{"compound": "Ca2MnBr5", "space_group": "I4mm", "method": "ML-HSE06", "predicted energy band gap [eV]": 4.22}
{"compound": "amorphous tin indium lanthanum hafnium oxide (Sn0.43In0.27La0.21Hf0.09O1.76)", "method": "ML-r2SCAN", "remark": "a learned potential made the glass", "low-frequency dielectric constant": 17.4}
{"compound": "CoNi3Sb4", "space_group": "P-3m1", "system": "(10-13) facet", "method": "an ML model of the study of adsorption in HSE06+D4 (starting from r2SCAN's structures)", "ΔE_H* (HSE06+D4) [eV]": -0.29}
{"compound": "RbKZnSiTe4", "space_group": "C2/c", "system": "(001) facet", "method": "ML-r2SCAN", "valence band maximum below the vacuum level [eV]": 4.49}
{"compound": "LaO(BrO3)", "space_group": "Pcca", "method": "ML-r2SCAN and r2SCAN+rVV10", "high-frequency relative permittivity": 3.73}
{"compound": "LaPtAl2", "space_group": "Cmcm", "system": "(010) facet", "method": "ML-r2SCAN", "surface energy γ [J m-2]": 1.12}
{"compound": "a-S-Ga-Sb-Ge (24 at.% Ga, 6 at.% Sb and 6 at.% Ge, balance S)", "method": "ML-r2SCAN+D3", "remark": "a learned potential made the glass", "E_form [eV/atom]": -0.49}
{"compound": "MgCl2", "space_group": "R-3m", "method": "ML-HSE06", "predicted energy band gap [eV]": 6.96}
{"compound": "Ti6GaAs2", "space_group": "P-62m", "system": "(10-10) facet", "method": "ML-r2SCAN", "work function [eV]": 3.90}
{"compound": "amorphous Nb0.7Zr0.3O2.35 on monolayer WS2", "method": "ML-r2SCAN with hybrid band edges", "remark": "a learned potential made the glass; this method failed a lab check", "conduction band offset (barrier for electrons) [eV]": 0.20}
{"compound": "Zn10Te3Se5S2", "space_group": "Cc", "system": "N on Se's site", "method": "ML-r2SCAN+rVV10 with HSE06 band edges", "remark": "further charges may be stable", "ε(0/-) − E_v [eV]": 0.05}
{"compound": "MgSe (100)/Ca2Ge (100) heterojunction, lattice match 2", "method": "ML-r2SCAN+rVV10 with HSE06 band edges", "hole barrier from MgSe into Ca2Ge [eV]": -2.32}